A fitted model's guesses for real and hypothetical materials (not simulated directly)

Li2Ca3BrCl7 (space group P21212) by ML-HSE → predicted band-gap energy 6.67 eV
Mg8PdBi2 (space group C2/m) by ML-r²SCAN → formation enthalpy -0.22 eV per atom
RbLiO (rubidium lithium oxide) (space group Pnma, orthorhombic), (102)-oriented surface by ML-r²SCAN → ionisation energy 2.20 eV
Mn$_{2}$ZrS$_{4}$ (manganese zirconium sulfide) (space group P4$_{1}$22, tetragonal), (111)-oriented surface, from the bulk band edges by ML-HSE → ionisation energy 5.66 eV
CdMgF4 (space group Cmc21), (010) surface, from the bulk band edges by ML-r²SCAN → ionisation energy 9.15 eV
CaThP$_{2}$ (calcium thorium phosphide) (space group R-3m, rhombohedral), phosphorus on the calcium site (P$_{\mathrm{Ca}}$) by ML-r2SCAN with HSE06 band edges (remark: further charges may be stable) → (+1/0) CTL above the VBM 0.76 eV
Si$_{0.65}$Al$_{0.35}$O$_{1.195}$N$_{0.42}$ glass by ML-r²SCAN (remark: a learned potential made the glass) → predicted E$_{gap}$ (incl. tail states) 3.77 eV
(SiO$_{2}$)$_{0.639}$(Al$_{2}$O$_{3}$)$_{0.306}$(Ta$_{2}$O$_{5}$)$_{0.054}$ glass by ML-r²SCAN (remark: a learned potential made the glass) → formation energy per atom -2.99 eV per atom
CaCdSnSe$_{2}$S$_{2}$(100) surface (space group Fdd2, orthorhombic) by ML-r²SCAN → meta-GGA (r2SCAN) adsorption energy for *S 0.25 eV
ordered Hg$_{0.75}$Cd$_{0.25}$S (space group I-42m, tetragonal), mercury-site holmium (Ho$_{\mathrm{Hg}}$) by ML-DD-RSH-CAM (remark: further charges may be stable; 4f levels left out) → (+1/0) CTL above the VBM 1.04 eV
HfMg$_{16}$Sc$_{6}$N$_{5}$ (hafnium magnesium scandium nitride) (space group C2, monoclinic) by ML-r²SCAN → K$_{0}$ 64 GPa
Ba$_{2}$NbF$_{8}$ (barium niobium fluoride) (space group Cm, monoclinic) by ML-r²SCAN → shear modulus G 24.0 GPa